crystal & symmetry & theory & result \\
\hline
orthorhombic CoNiBiB2 & No. 55 & ML-DFT-r2SCAN & volume 12.7 Å³ per atom \\
Ba2Ni3Zn4Si & P-4m2 & ML-DFT-r2SCAN & reflectance (650 nm) 59.4 % \\